Surrogate-model predictions

Calculations on C replacing a Hf atom paired with S on the O site in baddeleyite-type HfO2 with ML-HSE06 (remark: shallow levels aren't counted) yield a transition level above valence band (+6/+4) of 0.84 eV.